Surrogate-model predictions

hexagonal Dy(0001)/cubic TiW(110) [bcc (110)] interface | ML-estimated r2SCAN+rVV10 | work of separation: 3.16 J/m²
trigonal Ta2C(01-11)/cubic LaS(100) interface | ML-estimated r2SCAN+rVV10 | work of separation: 1.74 J/m²
CsCl-type TmTl(110)/tetragonal CuAl2(110) interface | ML-estimated r2SCAN+rVV10 | work of separation: 2.05 J/m²
fcc Au(110)/cubic Nb3Pt(110) interface | ML-estimated r2SCAN+rVV10 | work of separation: 4.15 J/m²
P41212 Ti5Si4(001) on I4/mcm Zr2Si(001) | ML-estimated r2SCAN+rVV10 | work of separation: 3.92 J/m²
fcc Al(110)/cubic Li2AgSb(110) interface | ML-estimated r2SCAN+rVV10 (remark: this method failed a lab check: work of separation) | work of separation: 1.22 J/m²
tetragonal TaTe4(100)/cubic TaIr3(111) interface | ML-estimated r2SCAN+rVV10 | work of separation: 1.83 J/m²
TaN(10-10) [P-6m2]/monoclinic Ir4Si5(001) interface | ML-estimated r2SCAN+rVV10 | work of separation: 2.38 J/m²
Pbca PdS2(001) on I-42d SiO2(001) | ML-estimated r2SCAN+rVV10 | work of separation: 0.47 J/m²
B2 TiRe(111)/cubic Co2MnSi(111) interface | ML-estimated r2SCAN+rVV10 | work of separation: 4.88 J/m²
cubic Ta3Al2C(110)/tetragonal InGaAs2(100) [zincblende (110)] interface | ML-estimated r2SCAN+rVV10 (remark: this method failed a lab check: work of separation) | work of separation: 2.18 J/m²
Co(0001) bonded to TiO2-terminated cubic perovskite-structured BaTiO3(001) | ML-estimated r2SCAN+rVV10 (remark: this method failed a lab check: a work of adhesion's change between two substrates) | work of separation: 1.76 J/m²
P63/mmc AuSn(0001) on F-43m ZrCoBi(110) | ML-estimated r2SCAN+rVV10 (remark: this method failed a lab check: work of separation) | work of separation: 2.15 J/m²
cubic MnS(100)/tetragonal Ca2ZnN2(001) interface | ML-estimated r2SCAN+rVV10 | work of separation: 1.42 J/m²
cubic Lu2Ti2O7(110)/cubic Cs2SnCl6(110) interface | ML-estimated r2SCAN+rVV10 | work of separation: 0.47 J/m²
R-3m Bi(0001) on R3m ZrCl2(0001) | ML-estimated r2SCAN+rVV10 (remark: this method failed a lab check: work of separation) | work of separation: 0.22 J/m²
bcc Na(111)/hexagonal Ba4Ta2O9(0001) interface | ML-estimated r2SCAN+rVV10 (remark: this method failed a lab check: work of separation) | work of separation: 0.66 J/m²
P4/mbm Mo3B2(100) on P42/mnm NiF2(110) | ML-estimated r2SCAN+rVV10 (remark: this method failed a lab check: work of separation) | work of separation: 1.58 J/m²
I41/amd Mo2N(101) on P-3m1 Ti2O(01-11) | ML-estimated r2SCAN+rVV10 | work of separation: 3.7 J/m²
tetragonal PrOI(001)/TiO2(101) [I4_1/amd] interface | ML-estimated r2SCAN+rVV10 | work of separation: 0.23 J/m²
Fm-3m TiN(100) on Ia-3 Ho2O3(110) | ML-estimated r2SCAN+rVV10 (remark: this method failed a lab check: work of separation) | work of separation: 1.79 J/m²
hexagonal BaAg5(11-21)/tetragonal TiAl3(101) interface | ML-estimated r2SCAN+rVV10 | work of separation: 2.16 J/m²
tetragonal Zr2Ni(211)/cubic ZrRu(110) interface | ML-estimated r2SCAN+rVV10 | work of separation: 3.97 J/m²
rhombohedral PdCoO2(01-12)/orthorhombic BaAg2(011) interface | ML-estimated r2SCAN+rVV10 | work of separation: 1.61 J/m²